GdIn2(BO3)3 (C2/c) was studied in ML-r2SCAN meta-GGA, where its predicted band gap equals 4.00 eV.